Estimates, from a fitted model

The ML-estimated elastic constant c44 of Sn0.1Sb0.9 is 17.0 gigapascals at ambient temperature.